These calculated values have been blurred a little, so none is exact.

What does approximate r²SCAN give for the shift of the band offsets (Si0.75Ge0.25 less Si) of substitutional N on Ge or Si sites at the Si0.75Ge0.25/Si(001) interface (1.69×10¹⁴ per cm²) (remark: another sort of site lies lower; the alloy is an ordered stand-in; a nearly equal site gives another shift)? 0.06 eV.
For reference, the approximate r²SCAN shift of the band offsets (GaP less Si) for O (interstitial) at the boundary between the GaP layer and the underlying Si(001) (1.69×10¹⁴ per cm²) is 0.06 eV.
Applied to a substitutional B impurity (Ga or In site) at the In0.5Ga0.5As/InP(001) interface (0.72×10¹⁴ per cm²), approximate r²SCAN gives the shift of the band offsets (In0.5Ga0.5As less InP) as about 0.0 eV.
Question: For interstitial O at the Si/Si0.75Ge0.25(001) interface (1.66×10¹⁴ per cm²) (remark: the alloy is an ordered stand-in; a nearly equal site gives another shift), what is the shift of the band offsets (Si less Si0.75Ge0.25) in approximate r²SCAN? Answer: about -0.04 eV.
Density functional theory with approximate r²SCAN puts the shift of the band offsets (Al0.25Ga0.75As less GaAs) for interfacial As-site P in the Al0.25Ga0.75As/GaAs(001) heterostructure (1.56×10¹⁴ per cm²) at 0.01 eV.
Approximate r²SCAN shift of the band offsets (GaAs less Ge) for O (interstitial) at the boundary between the GaAs layer and the underlying Ge(110) (1.46×10¹⁴ per cm²): 0.03 eV.
In the approximate HSE06 description of a substitutional B impurity (Al or Ga site) at the Al0.25Ga0.75As/GaAs(001) interface (1.56×10¹⁴ per cm²), the shift of the band offsets (Al0.25Ga0.75As less GaAs) is about -0.02 eV.
[approximate r²SCAN] The shift of the band offsets (Si0.75Ge0.25 less Si) for substitutional Sn on Ge or Si sites at the Si0.75Ge0.25/Si(001) interface (1.69×10¹⁴ per cm²) (remark: the alloy is an ordered stand-in) is about 0.01 eV.
The table lists the approximate r²SCAN shift of the band offsets (GaP less Si) for Pb_Si at the GaP/Si(001) heterointerface (1.69×10¹⁴ per cm²) as 0.1 eV.
In approximate HSE06, the shift of the band offsets (Al0.25Ga0.75As less GaAs) associated with interfacial As-site P in the Al0.25Ga0.75As/GaAs(001) heterostructure (1.56×10¹⁴ per cm²) is about 0.0 eV.
What does approximate HSE06 give for the shift of the band offsets (InAs less GaSb) of interfacial Sb-site P in the InAs/GaSb(001) heterostructure (1.33×10¹⁴ per cm²)? about 0.03 eV.
For a substitutional Sc impurity (Al or In site) at the In0.5Al0.5As/InP(001) interface (1.43×10¹⁴ per cm²), the shift of the band offsets (In0.5Al0.5As less InP) at the approximate r²SCAN level of theory is about 0.01 eV.
System: Sn in place of Ge or Si at the interface of Ge on Si(111) (1.95×10¹⁴ per cm²); functional: approximate r²SCAN; shift of the band offsets (Ge less Si): -0.01 eV.
